Values estimated by a neural network for materials that may not exist (not calculations).

barium pyrovanadate in P1̄ | ML-r2SCAN | formation energy with spin-orbit coupling: -3.0 eV/atom